According to ML-r2SCAN+rVV10, amorphous Sn0.56Ge0.44Ox (remark: a learned potential made the glass) has a formation energy per atom of -1.68 eV/atom.
At the ML-r2SCAN meta-GGA level, amorphous B0.29Co0.24Fe0.24P0.23 (remark: a learned potential made the glass) shows a formation energy per atom of -0.10 eV/atom.
According to ML-r2SCAN meta-GGA, amorphous Mo0.56Ti0.25Fe0.12Al0.07 (remark: a learned potential made the glass) has a formation energy per atom of 0.15 eV/atom.
According to ML-r2SCAN+rVV10, amorphous Si55B45 oxynitride with 74% N (remark: a learned potential made the glass) has a formation energy per atom of -1.39 eV/atom.
At the ML-r2SCAN+rVV10 level, amorphous Si0.87B0.07Ba0.06Ox (remark: a learned potential made the glass) shows a formation energy per atom of -2.97 eV/atom.
At the ML-r2SCAN+rVV10 level, amorphous Mg0.32Sn0.27In0.26Si0.15O1.55 (remark: a learned potential made the glass) shows a formation energy per atom of -2.28 eV/atom.
According to ML-r2SCAN+rVV10, amorphous Hf0.67Y0.17Ti0.16O1.92 (remark: a learned potential made the glass) has a formation energy per atom of -3.71 eV/atom.
According to ML-r2SCAN+rVV10, amorphous Zn0.84Ge0.1W0.06Ox (remark: a learned potential made the glass) has a formation energy per atom of -1.67 eV/atom.
According to ML-r2SCAN+rVV10, amorphous AlBOx (Al:B = 83:17) (remark: a learned potential made the glass) has a formation energy per atom of -3.10 eV/atom.
According to ML-r2SCAN+rVV10, amorphous W0.83Ta0.17Ox (remark: a learned potential made the glass) has a formation energy per atom of -2.33 eV/atom.
According to ML-r2SCAN+rVV10, amorphous Si-N (45 at.% N, balance Si, ρ = 2.510 g/cm³) (remark: a learned potential made the glass) has a formation energy per atom of -0.71 eV/atom.
At the ML-r2SCAN+rVV10 level, amorphous Zn0.63Hf0.18In0.15Al0.04O1.28 (remark: a learned potential made the glass) shows a formation energy per atom of -2.15 eV/atom.
According to ML-r2SCAN+rVV10, amorphous As0.45Se0.32S0.13Si0.1 (remark: a learned potential made the glass) has a formation energy per atom of -0.13 eV/atom.
At the ML-r2SCAN+rVV10 level, amorphous Si68Zn32 oxide (remark: a learned potential made the glass) shows a formation energy per atom of -2.61 eV/atom.
At the ML-r2SCAN meta-GGA level, amorphous Ti49Al18Ta16Fe17 (remark: a learned potential made the glass) shows a formation energy per atom of -0.03 eV/atom.
According to ML-r2SCAN+rVV10, amorphous Si-S (40 at.% S, balance Si) (remark: a learned potential made the glass) has a formation energy per atom of -0.25 eV/atom.
At the ML-r2SCAN+rVV10 level, amorphous Zr0.71Hf0.29 (remark: a learned potential made the glass) shows a formation energy per atom of 0.10 eV/atom.
At the ML-r2SCAN+rVV10 level, amorphous Te0.42H0.36W0.22 (ρ = 2.366 g/cm³) (remark: a learned potential made the glass) shows a formation energy per atom of 0.10 eV/atom.
According to ML-r2SCAN+rVV10, amorphous Te0.72Sb0.12Ge0.1As0.06 (remark: a learned potential made the glass) has a formation energy per atom of 0.07 eV/atom.
According to ML-r2SCAN+rVV10, amorphous Te0.69Ge0.25Ag0.06 (remark: a learned potential made the glass) has a formation energy per atom of 0.08 eV/atom.
According to ML-r2SCAN+rVV10, amorphous S0.64Ge0.18Te0.18 (remark: a learned potential made the glass) has a formation energy per atom of -0.10 eV/atom.
According to ML-r2SCAN+rVV10, amorphous Ag58Zn35In7 oxide (remark: a learned potential made the glass) has a formation energy per atom of -0.95 eV/atom.
According to ML-r2SCAN+rVV10, Ta0.63Zr0.23Sc0.14O2.245 glass (remark: a learned potential made the glass) has a formation energy per atom of -3.26 eV/atom.
According to ML-r2SCAN+rVV10, amorphous Sb0.49Se0.33Te0.14As0.04 (remark: a learned potential made the glass) has a formation energy per atom of -0.06 eV/atom.